Properties predicted by machine learning for possibly hypothetical materials (not simulated directly)

BeSiP2 (P21), (001) surface; ML-r2SCAN; IP 5.60 eV
Al₂SrRaBaP₄ (C2/m, #12), (100) slab; ML-r2SCAN; IP 2.93 eV
WSrSn₂O₆ (Fm3̄m, #225), (210) slab; ML-r2SCAN; IP 5.05 eV
TlNa₃F₆ (R3̄, #148), (101̄4) slab; ML-r2SCAN; IP 7.41 eV